These calculated values have been blurred a little, so none is exact

rhombohedral AlLaO3 in R-3c, Mg substitutional on Al paired with a Hf substitutional on Al | approximate HSE06 | binding energy E_b (energy released on pairing) for Fermi energy at the valence band edge 0.09 eV
ferroelectric orthorhombic HfO2, Sc substitutional on Hf paired with a F substitutional on O | approximate HSE06 | binding energy E_b (energy released on pairing) for F_O^1+ + Sc_Hf^1- → (F_O–Sc_Hf)^0 0.47 eV
monoclinic ZrO2 in P21/c, Ti on Zr's site next to a vacancy of Zr | approximate HSE06 (remark: the host may rearrange around Ti_Zr–v_Zr(-2); Ti_Zr–v_Zr can rearrange into a lower defect) | (4-/2-) level's depth below the conduction band minimum 3.35 eV
ordered Hf0.5Zr0.5O2 in Pc, O vacancy paired with a F substitutional on O, alloy with ordered site occupancy | approximate HSE06 | (2+/3+) level relative to the valence band maximum 4.08 eV
monoclinic Ga2O3, O interstitial paired with a Hf substitutional on Ga | approximate HSE06 | binding energy E_b (energy released on pairing) for Hf_Ga^1+ + O_i^1+ → (Hf_Ga–O_i)^2+ 0.29 eV
TiO2 in I41/amd, Zn migration by the interstitial mechanism, anatase, charge +2 | approximate HSE06 | migration barrier in all three dimensions 0.62 eV
θ-Al2O3, Pd hopping between interstitial positions, net charge 0 | approximate r2SCAN | E_m along [0 1 0] 0.24 eV
MgO in Fm-3m, Cr migration by the interstitial mechanism, rock-salt, charge +1, unpaired electrons: 5 | approximate r2SCAN | migration barrier in all three dimensions 0.69 eV
zinc-blende SiC, C on the Si site paired with an Al substitutional on Si | approximate HSE06 | binding energy E_b (energy released on pairing) for Al_Si^1- + C_Si^0 → (Al_Si–C_Si)^1- 0.04 eV
wurtzite GaN in P6_3mc, Li interstitial paired with an As substitutional on N | approximate HSE06 | binding energy E_b (energy released on pairing) for neutral pair from neutral constituents 0.24 eV
In2O3 in Ia-3, Ga migration by the interstitial mechanism, bixbyite, charge +3 | approximate HSE06 | migration barrier in all three dimensions 0.85 eV
rutile GeO2, He hopping between interstitial positions, net charge 0 | approximate r2SCAN | E_m along [0 0 1] 0.22 eV
diamond-cubic Si, vacancy-assisted diffusion of substitutional In on Si sites, net charge 0, unpaired electrons: 1 | approximate HSE06 | migration barrier in all three dimensions 2.32 eV
ZnO in P63mc, Ni migration by the vacancy mechanism, wurtzite, on Zn's site, paired with a vacancy of Zn, charge -2, unpaired electrons: 2 | approximate HSE06 | migration energy for two-dimensional diffusion in the (0 0 1) plane 0.89 eV
2H-AlN, B substitutional on Al paired with a B substitutional on Al | approximate HSE06 | binding energy E_b (energy released on pairing) for B_Al^0 + B_Al^0 → (B_Al–B_Al)^0 -0.19 eV
quartz (SiO2) in P3_221, C substitutional on Si paired with a C substitutional on Si | approximate HSE06 (remark: the host may rearrange around C_Si–C_Si(-1); the host may rearrange around C_Si–C_Si(-2); some electrons of C_Si–C_Si(-2) may be the host's own) | (2-/1-) level's depth below the conduction band minimum 0.67 eV